# Properties predicted by machine learning for materials that may not exist (not simulated directly)

With ML-r2SCAN, we obtain for DyAgTl2 (I4/mmm) a bulk modulus of 63 GPa.